Machine-learning estimates, not calculations

{"formula": "film of Ti₃AlC(100) [Pm3̄m] on ZnGa₂O₄(100) [Fd3̄m]", "xc": "estimated r2SCAN+rVV10", "remark": "this method failed a lab check: work of separation", "work of separation W_sep [J m-2]": 3.64}